Estimates, from a fitted model

# ML-estimated elastic modulus [GPa]; ML-estimated formation enthalpy [eV/atom]; ML-estimated bulk modulus [GPa]
Ba4LiP3As12 [P63mc] = 55 -0.66 35.7
Ti6V4Al7N3 = 261 -0.8 167
ZrCo2Si2 = 282 -0.76 179
NdCd3S2 = 72 -1.0 58
Nb2V2Cr2B5 = 470 -0.67 251
Fe1.22Ni2.78 = 209 -0.09 179
Ti0.25Nb0.75C = 495 -0.8 288
Ta0.11Ti0.65V0.228W0.012C = 472 -0.9 260
Nb9.03Co3.97 = 185 -0.12 204
Rb2Fe2Ge3O10 = 72 -1.9 59
Ge8Bi2O3F20 = 37.4 -2.3 28.7
RhSn3 = 118 -0.36 102
Ti0.6Nb0.4C [Fm-3m] = 499 -0.9 264
Ni2C [P-31m] = 192 0.07 216
Mg2SiCo3 = 200 -0.29 129
H3Si3IO2 = 21.7 -0.9 12.8
Ti2Al0.9Sn0.1C = 259 -0.74 142
CrC5Mo4 = 511 -0.19 335
Eu3TaO7 = 187 -3.4 143
Ta0.16Fe1.84P = 246 -0.51 194
Sc1.35Yb0.65Si2O7 = 204 -3.5 161
Hf0.53Nb0.47B2 = 559 -0.9 267
YAg6 = 89 -0.17 92
Ta0.33Fe0.3183Pd0.0168Al0.335 [P63/mmc] = 248 -0.34 197